Neural-network predictions for real and hypothetical materials (not calculations)

Crystal, Space group, System, Theory, E_vac − EF [eV]
cubic Sc2InV intermetallic, Fm-3m, (3 1 1) face, ML-r2SCAN, 3.46